According to ML-r2SCAN+rVV10 with HSE06 band edges, a film of TlBiS2(0001) (R-3m) on Bi2S3(100) (Pnma), coincidence cell 2 has a VBO (film relative to the substrate) of 1.68 eV.
According to ML-r2SCAN+rVV10 with HSE06 band edges, a film of InP(110) (F-43m) on AgAlSe2(101) (I-42d) has a VBO (film relative to the substrate) of 0.41 eV.
At the ML-r2SCAN+rVV10 with HSE06 band edges level, a film of ZnSb(010) (Pbca) on Ge2Sb2Te5(0001) (P-3m1) shows a VBO (film relative to the substrate) of 0.21 eV.
According to ML-r2SCAN+rVV10 with HSE06 band edges, a film of RbLaS2(0001) (R-3m) on HfO2(111) (P21/c), coincidence cell 2 has a VBO (film relative to the substrate) of 4.78 eV.
At the ML-r2SCAN+rVV10 with HSE06 band edges level, a film of RbSmS2(0001) (R-3m) on CaO2(001) (I4/mmm) (remark: 4f levels left out) shows a VBO (film relative to the substrate) of 3.89 eV.
According to ML-r2SCAN+rVV10 with HSE06 band edges, a film of AgTaF6(001) (P42/mcm) on SiO2(10-10) (P3221) has a VBO (film relative to the substrate) of 0.89 eV.
According to ML-r2SCAN+rVV10 with HSE06 band edges, a film of FeSi2(010) (Cmce) on GaGeTe(0001) (R-3m) has a VBO (film relative to the substrate) of -0.20 eV.
At the ML-r2SCAN+rVV10 with HSE06 band edges level, P-3m1 ZrSe2(0001) on P-3m1 MgCl2(0001) shows a VBO (film relative to the substrate) of 3.14 eV.
At the ML-r2SCAN+rVV10 with HSE06 band edges level, a film of In2S3(001) (I41/amd) on AlInP2(100) (P-4m2) [zincblende (110)] shows a VBO (film relative to the substrate) of -0.85 eV.
According to ML-r2SCAN+rVV10 with HSE06 band edges, a film of GdScO3(110) (Pnma) on Bi2TeO6(010) (Cmce) (remark: 4f levels left out) has a VBO (film relative to the substrate) of -0.14 eV.
According to ML-r2SCAN+rVV10 with HSE06 band edges, a film of AgAlS2(101) (I-42d) on SrWO4(001) (I41/a) has a VBO (film relative to the substrate) of 2.92 eV.
At the ML-r2SCAN+rVV10 with HSE06 band edges level, a film of ZnSiN2(010) (Pna21) on CuInS2(110) (I-42d) shows a VBO (film relative to the substrate) of -1.46 eV.
According to ML-r2SCAN+rVV10 with HSE06 band edges, a film of ZnGa2O4(100) (Fd-3m) on SiGe(110) (F-43m) has a VBO (film relative to the substrate) of -3.74 eV.
At the ML-r2SCAN+rVV10 with HSE06 band edges level, P-3m1 CaZn2P2(0001) on P-3m1 PtS2(0001) shows a VBO (film relative to the substrate) of 0.74 eV.
According to ML-r2SCAN+rVV10 with HSE06 band edges, a film of WS2(0001) (P63/mmc) on GaS(0001) (P63/mmc) has a VBO (film relative to the substrate) of 0.68 eV.
At the ML-r2SCAN+rVV10 with HSE06 band edges level, P-4m2 AlGaAs2(100) [zincblende (110)] on R-3m Bi2Se3(0001) shows a VBO (film relative to the substrate) of 0.58 eV.